Estimated by a model fitted to DFT

Task: estimate the estimated r2SCAN+rVV10 result for P6/mmm ZrB2(11-20) on P-421c Pd4Se(100).
Answer: work of separation per unit area 4.53 J m⁻²

Task: estimate the estimated r2SCAN+rVV10 result for CuAu(101)/orthorhombic perovskite-structured LaGaO₃(100) (remark: this method failed a lab check: a work of adhesion's change between two substrates).
Answer: interface separation energy 1.01 J m⁻²

Q: What does estimated r2SCAN+rVV10 give for Pnnm Pd2B(010) on P63mc ZnO(11-20) (remark: this method failed a lab check: work of separation)?
A: The work of separation per unit area is 1.34 J m⁻².

Task: estimate the estimated r2SCAN+rVV10 result for a Fm3̄m Ir(111)/P6₃/mmc PdTe(0001) junction.
Answer: work of separation per unit area 3.02 J m⁻²

Q: What does estimated r2SCAN+rVV10 give for an Imma BaAg₂(112)/Pm3̄m HoMg(110) junction?
A: The work of separation per unit area is 1.6 J m⁻².

Q: What does estimated r2SCAN+rVV10 give for Im-3m Cs(100) on Fm-3m GdSb(100)?
A: The work of separation per unit area is 0.81 J m⁻².

Task: estimate the estimated r2SCAN+rVV10 result for a Pm3̄m BaNbO₃(110)/P3̄m1 ZrTe₂(0001) junction.
Answer: work of separation per unit area 0.58 J m⁻²

Task: estimate the estimated r2SCAN+rVV10 result for a Cmcm CaAg(001)/Pmc2₁ AlInN₂(100) [wurtzite (11-20)] junction (remark: this method failed a lab check: work of separation).
Answer: work of separation per unit area 1.98 J m⁻²

Q: What does estimated r2SCAN+rVV10 give for a Fm3̄m ErSb(100)/Fm3̄m KH(100) junction (remark: this method failed a lab check: work of separation)?
A: The work of separation per unit area is 0.48 J m⁻².

Task: estimate the estimated r2SCAN+rVV10 result for a Fm3̄m AgBr(111)/P6₃/mmc GaS(0001) junction.
Answer: work of separation per unit area 0.26 J m⁻²

Task: estimate the estimated r2SCAN+rVV10 result for P4/nmm SnO(001) on Fm-3m LaN(100).
Answer: work of separation per unit area 0.73 J m⁻²

Task: estimate the estimated r2SCAN+rVV10 result for Ca(001) on Mo-ended Mo2B(001) (CuAl2 structure) (remark: this method has passed no lab check, and failed one on pairs that react).
Answer: interface separation energy 2.29 J m⁻²

Task: estimate the estimated r2SCAN+rVV10 result for an I4/mmm WSi₂(001)/Cmcm Pd₃S(111) junction.
Answer: work of separation per unit area 3.99 J m⁻²

Q: What does estimated r2SCAN+rVV10 give for a Pnma SrNbO₃(010)/R3̄m Bi(0001) junction?
A: The work of separation per unit area is 0.85 J m⁻².

Task: estimate the estimated r2SCAN+rVV10 result for a Fm3̄m Ir(100)/C2/m Hf₂Te(100) junction.
Answer: work of separation per unit area 4.06 J m⁻²

Task: estimate the estimated r2SCAN+rVV10 result for a P4₂/mnm RuO₂(100)/C2/m NbAs₂(001) junction.
Answer: work of separation per unit area 3.19 J m⁻²

Task: estimate the estimated r2SCAN+rVV10 result for a P4/mbm Hf₃Si₂(100)/Pm3̄m MgPd(100) junction.
Answer: work of separation per unit area 4.15 J m⁻²

Q: What does estimated r2SCAN+rVV10 give for a Fm3̄m Pt(111)/Cmcm Ca₃VN₃(100) junction (remark: this method failed a lab check: work of separation)?
A: The work of separation per unit area is 2.11 J m⁻².

Task: estimate the estimated r2SCAN+rVV10 result for a Pnma Ir₃Si₄(100)/I4̄2d MgGeAs₂(100) junction (remark: this method failed a lab check: work of separation).
Answer: work of separation per unit area 2.13 J m⁻²

Task: estimate the estimated r2SCAN+rVV10 result for Ba(110) on SrO(110) (rock salt structure) (remark: this method failed a lab check: a work of adhesion's change between two substrates).
Answer: interface separation energy 1.09 J m⁻²

Q: What does estimated r2SCAN+rVV10 give for a P6₃/mmc Ru(101̄0)/Pm3̄m MgAu(110) junction?
A: The work of separation per unit area is 3.36 J m⁻².

Task: estimate the estimated r2SCAN+rVV10 result for a P6₃/mcm Hf₅Ge₃(101̄0)/P6₃/mmc La(0001) junction.
Answer: work of separation per unit area 2.63 J m⁻²

Q: What does estimated r2SCAN+rVV10 give for an Im3̄m Mo(110)/R3̄m B(101̄1) junction (remark: this method failed a lab check: work of separation)?
A: The work of separation per unit area is 4.51 J m⁻².

Q: What does estimated r2SCAN+rVV10 give for Fm-3m InTe(100) on Pnnm In4Te3(010) (remark: this method failed a lab check: work of separation)?
A: The work of separation per unit area is 0.32 J m⁻².

Q: What does estimated r2SCAN+rVV10 give for P4/nmm ZrSiSe(001) on R-3m BaSiF6(10-10) (remark: this method failed a lab check: work of separation)?
A: The work of separation per unit area is 0.25 J m⁻².

Task: estimate the estimated r2SCAN+rVV10 result for a P6₃/mmc Ti₂AlN(101̄0)/I4/mcm TiSb₂(110) junction.
Answer: work of separation per unit area 1.41 J m⁻²

Task: estimate the estimated r2SCAN+rVV10 result for P4/mmm TaRu(101) on Cmcm Hf3AlN(001).
Answer: work of separation per unit area 4.03 J m⁻²

Q: What does estimated r2SCAN+rVV10 give for a Pm3̄m ScPt(110)/Pnma Ir₂Si(100) junction?
A: The work of separation per unit area is 3.95 J m⁻².

Task: estimate the estimated r2SCAN+rVV10 result for a P2₁/c LaTaO₄(001)/R3̄m NaLuS₂(101̄4) junction.
Answer: work of separation per unit area 1.03 J m⁻²

Q: What does estimated r2SCAN+rVV10 give for a R3̄m Bi(0001)/Fd3̄m LaRh₂(111) junction?
A: The work of separation per unit area is 2.14 J m⁻².

Task: estimate the estimated r2SCAN+rVV10 result for a Pna2₁ BiInO₃(010)/Pnma LaYO₃(100) junction.
Answer: work of separation per unit area 2.27 J m⁻²

Task: estimate the estimated r2SCAN+rVV10 result for a Fm3̄m Ac(100)/P4mm PbTiO₃(100) junction (remark: this method failed a lab check: work of separation).
Answer: work of separation per unit area 2.77 J m⁻²